Machine-learning estimates, not calculations

Compound & Theory & Remark & Result \\
\hline
Cmcm CrB(010) on P63/mmc Co(0001) & surrogate r²SCAN+rVV10 & - & work of separation (WoS) 5.8 J/m^2 \\
TiAl(101) on Ta2C(01−11) (anti-CdI2 structure) & surrogate r²SCAN+rVV10 & this method has passed no lab check, and failed one on pairs that react & interfacial cleavage energy 3.9 J/m^2 \\
Cmcm CaAg (010) with a P$\bar{6}$m2 WC (10$\bar{1}$1) overlayer & surrogate r²SCAN+rVV10 & - & work of separation (WoS) 1.9 J/m^2 \\
F$\bar{4}$3m CuI (110) with a P4$_2$/mnm RuO$_2$ (110) overlayer & surrogate r²SCAN+rVV10 & this method failed a lab check: work of separation & work of separation (WoS) 0.6 J/m^2 \\
P3$_1$21 BaZnO$_2$ (0001) with a P6$_3$/mmc Ti$_3$SiC$_2$ (0001) overlayer & surrogate r²SCAN+rVV10 & this method failed a lab check: work of separation & work of separation (WoS) 3 J/m^2 \\
Fm-3m Co2MnSi(110) on Pnnm OsAs2(010) & surrogate r²SCAN+rVV10 & this method failed a lab check: work of separation & work of separation (WoS) 2.7 J/m^2 \\
P6$_3$/mmc Co (0001) with a Fm$\bar{3}$m HoTe (100) overlayer & surrogate r²SCAN+rVV10 & - & work of separation (WoS) 2.1 J/m^2 \\
Im$\bar{3}$m Ta (100) with an I4$_1$/amd YSi$_2$ (103) overlayer & surrogate r²SCAN+rVV10 & - & work of separation (WoS) 3.9 J/m^2 \\
R$\bar{3}$m MoB$_2$ (10$\bar{1}$4) with a P6/mmm VB$_2$ (10$\bar{1}$1) overlayer & surrogate r²SCAN+rVV10 & - & work of separation (WoS) 3.6 J/m^2 \\
P$\bar{3}$m1 ZrS$_2$ (0001) with a P6$_3$/mmc Ho (0001) overlayer & surrogate r²SCAN+rVV10 & this method failed a lab check: work of separation & work of separation (WoS) 2.8 J/m^2 \\
I4$_1$/amd SrCu$_2$O$_2$ (100) with a Fm$\bar{3}$m Ir (111) overlayer & surrogate r²SCAN+rVV10 & this method failed a lab check: work of separation & work of separation (WoS) 2 J/m^2 \\
R$\bar{3}$m Sr$_2$NBr (10$\bar{1}$4) with a P$\bar{3}$m1 CaZn$_2$As$_2$ (10$\bar{1}$1) overlayer & surrogate r²SCAN+rVV10 & - & work of separation (WoS) 0.9 J/m^2 \\